Machine-learning estimates, not calculations

According to ML-predicted r2SCAN+rVV10, Fd-3m YNi2(100) covered by I4/mcm Mo5Si3(100) has a separation work of 4 J/m².
According to ML-predicted r2SCAN+rVV10, Li(110) on top of LiTaO3(11−20) (remark: this method failed a lab check: a work of adhesion's change between two substrates) has an ideal work of separation (W_sep) of 1.6 J/m².
At the ML-predicted r2SCAN+rVV10 level, R-3c Ga2O3(10-11) covered by C2/m Nb2Se(001) (remark: this method failed a lab check: work of separation) shows a separation work of 1.24 J/m².
At the ML-predicted r2SCAN+rVV10 level, Im-3m Cs(100) on Fm-3m CoO(100) (remark: this method failed a lab check: work of separation) shows a separation work of 0.4 J/m².
According to ML-predicted r2SCAN+rVV10, Fm-3m Ca(111) covered by Pm-3m LaPb3(100) has a separation work of 1.62 J/m².
At the ML-predicted r2SCAN+rVV10 level, P63/mmc TiSe(10-10) on Pm-3m ScPt(111) shows a separation work of 1.82 J/m².
At the ML-predicted r2SCAN+rVV10 level, Pm-3m TmMg(100) covered by I4/mcm Hf2Si(101) shows a separation work of 2.76 J/m².
At the ML-predicted r2SCAN+rVV10 level, Fd-3m NdPt2(110) covered by P6_3/mcm Hf5Ge3(10-10) shows a separation work of 4.32 J/m².
According to ML-predicted r2SCAN+rVV10, I4/mcm Mo2B(001) covered by Fm-3m Au(111) has a separation work of 3.64 J/m².
According to ML-predicted r2SCAN+rVV10, P6_3/mmc Tc(10-10) covered by Fm-3m NiSi2(111) has a separation work of 3.77 J/m².
According to ML-predicted r2SCAN+rVV10, Pm-3m PdCu3(111) covered by Fm-3m Rh(100) has a separation work of 4.02 J/m².
According to ML-predicted r2SCAN+rVV10, P-3m1 SrMg2As2(10-11) covered by C2/c SrSiO3(11-1) has a separation work of 0.64 J/m².